Source of all values: a machine-learned model estimating the named method's output, not calculations or measurements. Some random noise has been added.

In the ML-HSE06 description of one Pt atom in an interstitial position as a nearest neighbour of a single Co interstitial in rutile SnO2, the defect binding energy (pair and separate parts all uncharged, positive means bound) is about 0.70 eV.
The ML-HSE06 data give the neutral binding energy (referenced to the two isolated neutral defects, positive if pairing is favoured) for Ba on the Mo sublattice and a single S interstitial on neighbouring sites in bulk 2H-MoS2 as 1.0 eV.
System: Pt at an interstitial site added to a vacancy decorated with one S on adjacent substitutional sites in Ge (Fd-3m); functional: ML-HSE06; trapping energy (energy released when the neutral cluster binds one more neutral interstitial): 3.28 eV.
If you need the defect binding energy (pair and separate parts all uncharged, positive means bound) for wurtzite BeO containing a single Ta interstitial and one Na atom in place of a host Be atom as nearest neighbours, ML-HSE06 gives 7.7 eV.
Within the ML-r2SCAN approximation, the separation energy per unit area (after relaxation, impurity kept on the side that minimizes the energy) for the Al(111)/molybdenum disilicide-type MoSi2(101) stack with F at 0.83 monolayer coverage between the layers (remark: not checked against measurements) takes the value 0.6 J/m2.
For one Mo atom adsorbed on the sheet with a single Cu adatom as its nearest neighbour in monolayer MoTe2, we find the ML-HSE06 binding energy (cost of moving the two defects far apart, all species neutral) to be 2.3 eV.
The impurity-modified work of separation obtained with ML-r2SCAN+rVV10 for the Nb(110)/orthorhombic perovskite-type LaScO3(010) interface after the addition of an amount of F equivalent to 0.44 ML (remark: this method failed a lab check: a work of adhesion's change between two substrates) is about 2.0 J/m2.
Using ML-HSE06, we find that the defect-defect binding energy for the nearest-neighbour configuration of an interstitial Na atom and the C_Al substitutional defect in AlN (remark: all defects neutral) is 2.02 eV.
ML-HSE06 pair dissociation energy (energy needed to split the neutral pair into isolated neutral defects) for a pair of adjacent defects in monolayer WS2 comprising the Si_S substitutional defect and the Y-on-W substitution: about 0.7 eV.
Note on S at a site normally held by Ge at the plane of contact between Hf (hcp) and Ge(110) (remark: an idealized interface): segregation energy (energy change on moving the dopant from inside the semiconductor to its most stable interface site) with ML-r2SCAN is -3.1 eV.
For the binding energy (cost of moving the two defects far apart, all species neutral) for Te occupying one O site directly beside the O interstitial in litharge-type SnO, the ML-HSE06 value is -0.3 eV.
ML-HSE06 | the V_O defect and the Co-on-In substitution on neighbouring sites in crystalline InGaZnO4, with Ga and Zn ordered in rows | neutral-pair binding energy | 0.26 eV
The predicted neutral-pair binding energy (positive when the pair is more stable than its separate neutral parts) for the F-on-O substitution in the first coordination shell of the Zr_i defect in orthorhombic Si2N2O, using ML-HSE06, is 1.3 eV.
Within ML-r2SCAN, the interfacial segregation energy for the Ge_Si substitutional defect placed at the HfZn2-on-Si(001) interface (remark: an idealized interface) comes to -0.13 eV.
For Fe(110) on Pd-ended PdCoO2(0001) (delafossite structure) with 3/4 ML of Cl trapped beneath the film (remark: not checked against measurements), the ML-r2SCAN impurity-modified work of separation is about 1.93 J/m².
The value we adopt for the ML-r2SCAN segregation energy per dopant atom of Au at an interstitial site at the boundary between Ge(001) and a film of FeGe (FeSi type) (remark: an idealized interface) is -2.3 eV.
For the relaxed adhesion energy (work per area to split the interface, minimized over which surface keeps the impurity) for the Cr(110)/rock salt-type TaC(110) stack with H at a dose of 4.8e14 cm^-2 between the layers (remark: this method has passed no lab check, and failed one on pairs that react), the ML-r2SCAN+rVV10 value is 3.96 J/m².
The ML-r2SCAN solute segregation energy (energy with the dopant at its preferred interface site less that with it in the semiconductor) for an extra Au atom between lattice sites at the plane of contact between NbS and Si(001) (remark: an idealized interface) is -2.3 eV.
